Calculated results with some random noise added

monoclinic HfO2 (space group P21/c), Al on Hf's site next to Sr on Hf's site | approximate HSE06 (remark: the host may rearrange around Al_Hf–Sr_Hf(-1)) | (−/3−) transition level below the conduction band 4.29 eV
alpha-Al2O3 (space group R-3c), C on O's site next to Ga on Al's site | approximate HSE06 | pairing energy (C$_{O}^{•••}$ + Ga$_{Al}^{×}$ -> (C$_{O}$-Ga$_{Al}$)$^{•••}$, > 0 is attractive) 0.19 eV
h-BN (space group P63/mmc), N on B's site next to interstitial H | approximate HSE06 (remark: some electrons of N_B–H_i(-3) may be the host's own; N_B–H_i(-3) may not be converged) | (2−/3−) triple acceptor level above the valence band 5.03 eV
3C-silicon carbide (space group F-43m, cubic), vacancy-mediated S diffusion on the Si sublattice, +1 charge state, unpaired electrons: 1 | approximate r2SCAN | barrier to long-range migration in three dimensions 5.75 eV
wurtzite gallium nitride (space group P6$_3$mc, hexagonal), Mn$_{Ga}$-Li$_{Ga}$ | approximate HSE06 | (2−/3−) triple acceptor level above the valence band 2.77 eV
ordered Hf$_{0.5}$Zr$_{0.5}$O$_2$ (space group Pc, monoclinic), H$_{i}$-Y$_{Zr}$, alloy with ordered site occupancy | approximate HSE06 | (+/0) donor level above the valence band 0.31 eV
2H-tungsten disulfide, H$_{i}$-V$_{S}$ | approximate HSE06 | pairing energy (neutral pair from neutral constituents, > 0 is attractive) 2.09 eV
rutile TiO2 (space group P42/mnm), vacancy of O next to a vacancy of Ti | approximate HSE06 (remark: sensitive to the host's soft mode; the host may rearrange around v_O–v_Ti(+2); a lower state of v_O–v_Ti(+2) may be missing; the host may rearrange around v_Ti(0)) | pairing energy (V$_{O}^{••}$ + V$_{Ti}^{×}$ -> (V$_{O}$-V$_{Ti}$)$^{••}$, > 0 is attractive) -0.2 eV